Estimates for ideal, clean interfaces

Compound & Functional & Remark & W$_{sep}$ [J m-2] \\
\hline
Al(111)/Nb$_2$AlC(10-10) stack & estimated r2SCAN+rVV10 & - & 2.2 \\
I4/mcm Ta2B(101) on F-43m ScAuSn(110) & estimated r2SCAN+rVV10 & this method failed a lab check: work of separation & 3.24 \\
CsICl$_2$(10-11)/CrSi$_2$(10-10) stack & estimated r2SCAN+rVV10 & - & 1.98 \\
NiAl(110) on YVO4(110) (zircon structure) & estimated r2SCAN+rVV10 & this method failed a lab check: a work of adhesion's change between two substrates & 0.8 \\
Pb(001) on top of LaInO$_3$(010) (orthorhombic perovskite structure) & estimated r2SCAN+rVV10 & this method failed a lab check: a work of adhesion's change between two substrates & 1.76 \\
Pb(001) on top of C-terminated Ti$_3$AlC(001) (antiperovskite structure) & estimated r2SCAN+rVV10 & this method has passed no lab check, and failed one on pairs that react & 1.58 \\
AlB2-type YSi$_2$(10-10)/Ir(100) stack & estimated r2SCAN+rVV10 & - & 4.99 \\
hexagonal C(0001)/SiO$_2$(100) (P4$_3$2$_1$2) stack & estimated r2SCAN+rVV10 & this method failed a lab check: work of separation & 0.39 \\